Surrogate-model predictions

Fm-3m Ag(111)/Fm-3m DyH2(110) interface | estimated r²SCAN+rVV10 | work of separation: 1.6 J/m2
Fm-3m ScB12(111)/P6_3/mmc WB2(0001) interface | estimated r²SCAN+rVV10 | work of separation: 8.6 J/m2